Rough figures, taken from calculations and perturbed at random.

For the barium monosilicide/silicon(100) metal-semiconductor junction, with interfacial Pd (remark: this method failed its lab check), approximate r2SCAN with HSE06 band edges gives the hole barrier as about 0.60 eV.
Approximate HSE06 with spin–orbit coupling predicts the hole barrier from the first layer into the second for the In₀.₄₃₇₅Ga₀.₅₆₂₅As₀.₀₆₂₅P₀.₉₃₇₅/GaAs₁₋ₓPₓ (x = 0.625) heterojunction, coherently strained to (001)-oriented GaAs₀.₃₇₅P₀.₆₂₅ to be -0.11 eV.
For a system consisting of P-3m1 Ag2F(10-10) on P213 ZrOS(100) (remark: this method failed a lab check: a barrier's change between two metals on one substrate), the approximate r2SCAN+rVV10 with HSE06 band edges hole barrier is about 1.0 eV.
Within the approximate PBE0 approximation, the transition level above valence band (+2/+1) for an O vacancy defect neighboring an O vacancy defect (VO–VO) in polar orthorhombic hafnium oxide (Pca2₁, no. 29) takes the value about 4.00 eV.
Within the approximate r²SCAN approximation, the activation energy of diffusion for Vac_Ir-mediated Cr_Ir diffusion in iridium takes the value 4.02 eV.
The approximate r²SCAN number for the segregation energy (from the interior of In0.5Ga0.5P) of Sc in place of Ga or In at the interface of In0.5Ga0.5P on GaAs(001) (0.78×10¹⁴ per cm²) is about 0.1 eV.
When the Pt₅Ga₃/CdZnTe₂(110) metal-semiconductor junction (remark: this method failed its lab check) is treated with approximate r2SCAN with HSE06 band edges, the hole barrier is about 0.67 eV.
For nickel(100) grown on barium antimonate (10-12) (remark: this method failed a lab check: work of separation), the work of separation at the approximate r2SCAN+rVV10 level of theory is about 1.73 J/m².
